ML estimates

Crystal  Theory  Remark  Young's modulus [GPa]
amorphous Se42As22Sb18In18  ML-r²SCAN+rVV10  a learned potential made the glass  28.9
amorphous Hf0.5Si0.5O0.62N0.92  ML-r²SCAN+rVV10  a learned potential made the glass  163
amorphous Al2O3-SrO-B2O3 (molar ratio 39.1:49.6:11.3)  ML-r²SCAN+rVV10  a learned potential made the glass  74
amorphous PbO-doped ZrO2 (21 mol% PbO)  ML-r²SCAN+rVV10  a learned potential made the glass  101
amorphous Si-B-O-N (cation ratio Si:B = 91:9, N/(N+O) = 0.81)  ML-r²SCAN+rVV10  a learned potential made the glass  224
amorphous H45Lu37La13P5 oxide  ML-r²SCAN+rVV10  a learned potential made the glass  85
amorphous W60La31O9 at 2.838 g/cm³  ML-r²SCAN+rVV10  a learned potential made the glass  118
amorphous Bi29Mg25Nb24Mo22 oxide  ML-r²SCAN+rVV10  a learned potential made the glass  63
amorphous Al75B20Ge5  ML-DFT-r2SCAN  a learned potential made the glass; the modulus is about 15% above a fully relaxed glass's  98
amorphous Te64In21Ga8Sb7  ML-r²SCAN+rVV10  a learned potential made the glass  24.4
amorphous N46Si42Y12 oxide  ML-r²SCAN+rVV10  a learned potential made the glass  56
amorphous Bi76Si24 oxide  ML-r²SCAN+rVV10  a learned potential made the glass  49.6
amorphous As62Ga21Zn17 oxide  ML-r²SCAN+rVV10  a learned potential made the glass  57
amorphous Ge52S31Te17  ML-r²SCAN+rVV10  a learned potential made the glass  34.4
amorphous Al2O3-Na2O (molar ratio 75:25)  ML-r²SCAN+rVV10  a learned potential made the glass  106
amorphous As17Ge4Se79  ML-r²SCAN+rVV10  a learned potential made the glass  12.9
amorphous Si87Al13 oxynitride with 20% N  ML-r²SCAN+rVV10  a learned potential made the glass  104
amorphous Mo62Ca24Fe14 oxide  ML-r²SCAN+rVV10  a learned potential made the glass  48.4
amorphous Te73Ge15Sb12  ML-r²SCAN+rVV10  a learned potential made the glass  20.6
amorphous Si0.91Sr0.09O1.1N0.54  ML-r²SCAN+rVV10  a learned potential made the glass  110
amorphous W56Fe27Si17  ML-DFT-r2SCAN  a learned potential made the glass; the modulus is about 15% above a fully relaxed glass's  206
amorphous Y2O3/Sc2O3-doped ZnO (4.3 mol% Y2O3 and 3.2 mol% Sc2O3)  ML-r²SCAN+rVV10  a learned potential made the glass  92
amorphous Zr55Mg45 oxide  ML-r²SCAN+rVV10  a learned potential made the glass  135
amorphous Sc2O3-Al2O3-Ta2O5-TiO2 (molar ratio 28.1:19.8:17.4:34.7)  ML-r²SCAN+rVV10  a learned potential made the glass  126
amorphous Ga2O3-Al2O3-SnO2 (molar ratio 33.1:28.2:38.7)  ML-r²SCAN+rVV10  a learned potential made the glass  138
amorphous MgO  ML-r²SCAN+rVV10  a learned potential made the glass  125
amorphous N0.72H0.28 (mass density 2.063 g cm⁻³)  ML-r²SCAN+rVV10  a learned potential made the glass  100
amorphous Zn0.49Si0.33B0.18O1.05N0.25  ML-r²SCAN+rVV10  a learned potential made the glass  86
amorphous W88Hf12  ML-DFT-r2SCAN  a learned potential made the glass; the modulus is about 15% above a fully relaxed glass's  199
amorphous Te47Ga21Ag17Sb15  ML-r²SCAN+rVV10  a learned potential made the glass  33.3
amorphous Al2O3-SiO2-HfO2 (21.3 mol% SiO2 and 14.8 mol% HfO2, balance Al2O3)  ML-r²SCAN+rVV10  a learned potential made the glass  146
amorphous SnO2-In2O3-GeO2 (molar ratio 54.8:19:26.2)  ML-r²SCAN+rVV10  a learned potential made the glass  109